Q: What does ML-r²SCAN with HSE06 band edges give for a Zn-on-Ag antisite (Zn(Ag)) in Ag2ZnSiTe4 [Pmn21, orthorhombic] (under the most favorable growth conditions for the defect) (remark: further charges may be stable)?
A: The defect formation energy E^f for a mid-gap Fermi level is 0.7 eV.

Q: What does an ML model of the study of a defect (r²SCAN, against HSE06's band edges) give for interstitial Zn (Zn(i)) in alumotantite (AlTaO4) (remark: further charges may be stable)?
A: The defect formation energy E_f (EF at midgap, most favorable chemical potentials) is 0.2 eV.

Task: estimate the ML-r²SCAN with HSE06 band edges result for a Si-on-P antisite (Si(P)) in CdSiP2 [I-42d, tetragonal] (under the most favorable growth conditions for the defect) (remark: further charges may be stable).
Answer: defect formation energy E^f for a mid-gap Fermi level 1.2 eV

Q: What does an ML model of the study of a defect (r²SCAN, against HSE06's band edges) give for an Yb-for-Hf substitution (Yb(Hf)) in SrHfS3 [Pnma, orthorhombic] (remark: further charges may be stable)?
A: The defect formation energy E_f (EF at midgap, most favorable chemical potentials) is 0.8 eV.

Q: What does ML-r²SCAN+rVV10 with HSE06 band edges give for a Pb-on-S antisite (Pb(S)) in BaPb2Hf2S7 [Cmc21, orthorhombic] (under the most favorable growth conditions for the defect) (remark: further charges may be stable)?
A: The defect formation energy E^f for a mid-gap Fermi level is 2.0 eV.

Q: What does ML-r²SCAN with HSE06 band edges give for a missing Si atom (v(Si)) in BeSiAs2 [I-42d, tetragonal] (under the most favorable growth conditions for the defect) (remark: further charges may be stable)?
A: The defect formation energy E^f for a mid-gap Fermi level is 2.4 eV.

Q: What does an ML model of the study of a defect (r²SCAN, against HSE06's band edges) give for Na on Ba's site in Ba5Ge2N6 [C2/c] (remark: further charges may be stable)?
A: The defect formation energy E_f (EF at midgap, most favorable chemical potentials) is 1.1 eV.

Task: estimate the ML-r²SCAN with HSE06 band edges result for a Mg-for-Ga substitution (Mg(Ga)) in Sr2GaTaO6 [I4/m, tetragonal] (under the most favorable growth conditions for the defect) (remark: further charges may be stable).
Answer: defect formation energy E^f for a mid-gap Fermi level -0.9 eV

Q: What does ML-r²SCAN with HSE06 band edges give for a Ge-for-B substitution (Ge(B)) in YBO3 [R-3c, rhombohedral] (under the most favorable growth conditions for the defect) (remark: further charges may be stable)?
A: The defect formation energy E^f for a mid-gap Fermi level is 2.0 eV.

Q: What does ML-r²SCAN+rVV10 with HSE06 band edges give for a missing Ge atom (v(Ge)) in CdGeSe2 [Pmn21, orthorhombic] (under the most favorable growth conditions for the defect) (remark: further charges may be stable)?
A: The defect formation energy E^f for a mid-gap Fermi level is 0.6 eV.

Q: What does ML-r²SCAN with HSE06 band edges give for a Rb-for-Ca substitution (Rb(Ca)) in CaS [Fm-3m, cubic] (under the most favorable growth conditions for the defect) (remark: further charges may be stable)?
A: The defect formation energy E^f for a mid-gap Fermi level is 0.7 eV.

Task: estimate the ML-r²SCAN+rVV10 with HSE06 band edges result for Li on Zn's site in Zn2TeSe [I-42d] (in the growth that favours it most) (remark: further charges may be stable).
Answer: defect formation energy E^f for a mid-gap Fermi level 0.0 eV

Q: What does ML-r²SCAN with HSE06 band edges give for an O-for-Cl substitution (O(Cl)) in Cs2AgCl2F2 [Cmce, orthorhombic] (under the most favorable growth conditions for the defect) (remark: further charges may be stable)?
A: The defect formation energy E^f for a mid-gap Fermi level is 2.4 eV.

Task: estimate the ML-r²SCAN with HSE06 band edges result for the Si self-interstitial (Si(i)) in Na2Si6O13 [C2/m, monoclinic] (under the most favorable growth conditions for the defect) (remark: further charges may be stable).
Answer: defect formation energy E^f for a mid-gap Fermi level 4.0 eV

Task: estimate the ML-r²SCAN with HSE06 band edges result for interstitial H (H(i)) in SiSnAs4W [C2, monoclinic] (under the most favorable growth conditions for the defect) (remark: further charges may be stable).
Answer: defect formation energy E^f for a mid-gap Fermi level 1.1 eV

Task: estimate the ML model of the study of a defect (r²SCAN+rVV10, against HSE06's band edges) result for Rh on Si's site in SiTeS [P21/c] (remark: further charges may be stable).
Answer: defect formation energy E_f (EF at midgap, most favorable chemical potentials) 2.5 eV